Predictions of a model fitted to DFT for materials that may not exist (not first-principles results):

Task: estimate the ML-r2SCAN with HSE06 band edges result for Be incorporated on the B sublattice (Be_B) in orthorhombic Sr₂BN₂F in Pnma, No. 62 (under the most favorable growth conditions for the defect) (remark: further charges may be stable).
Answer: formation energy (EF = Eg/2) 1.18 eV

Q: What does an ML model of the study of a defect (r2SCAN, against HSE06's band edges) give for a H interstitial defect (Hᵢ) in tetragonal Ag₂CuTaTe₄ in P4̄2m, No. 111 (remark: further charges may be stable)?
A: The E_f(defect) at EF = (EV + EC)/2 for the most favorable chemical potentials is 1.80 eV.